Estimates from a network trained on simulations for known or invented materials.

ML-r2SCAN+rVV10 shifted to the HSE06 gap gives Ge8H8CuF6Se4Sb [P-1] a static refractive index n(0) of 2.38. ML-r2SCAN+rVV10 shifted to the HSE06 gap predicts that Ba3P2O8 [P-3m1] has a static refractive index n(0) of 1.72. ML-r2SCAN shifted to the HSE06 gap gives Y2O5C [P2_1] a static refractive index n(0) of 1.83. ML-r2SCAN+rVV10 shifted to the HSE06 gap gives C16H28Cl2N4PbO8 [P-1] a static refractive index n(0) of 1.69.